Estimates, from a fitted model

ML-estimated Poisson's ratio
Ti3Si0.66Sn0.34C2 = 0.20
O12 P3 Rb3 Tl2 = 0.28
B6 Ce5 = 0.22
GaN0.99Tb0.01 = 0.26
Li0.09Ti2.91AlC = 0.23
As2 Ge2 O1 = 0.21
P-1 Zr6H7NCl = 0.29
Co1 Nb2 Si1 = 0.27
C9 O1 V8 Zr2 = 0.22
Zr0.75Ti0.25B2 = 0.12
As3 La3 O14 Ti1 = 0.32
Au1 Lu3 O6 = 0.29
Sn2Mo2Pd = 0.32
HfI = 0.27
C0.2GaN0.8Ti2 = 0.22
trigonal Mg3Sb1.3731Cl0.1194Bi0.4975Te0.01 (P-3m1, trigonal) = 0.34